Output of a DFT surrogate for materials that may not exist (not calculations)

* junction between InGaAs (In content 31.25%) and GaAs on GaAs0.875P0.125(001): ML-HSE06 with spin–orbit coupling (remark: this method failed a lab check) E_c(second layer) - E_c(first layer) 0.30 eV
* Al0.25Ga0.75As0.625P0.375/In0.0625Ga0.9375As0.875P0.125 on GaAs(110): ML-HSE06 with spin–orbit coupling (remark: this method failed a lab check) E_c(second layer) - E_c(first layer) -0.31 eV